Zn7In2Te9 (space group R3m) by ML-r²SCAN => D(EF) with spin-orbit interaction 0.101 per eV per atom
ZrTiCo2Ir2Zn2 (space group P-4m2) by ML-r²SCAN => Ranganathan–Ostoja-Starzewski anisotropy index 2.03
Ta2Al3 (space group C2/m) by ML-r²SCAN => interband contribution to ε2 at 1 eV 29.5
Sc4BeZnFeNi (space group P-1) by ML-r²SCAN => T_Debye 385 K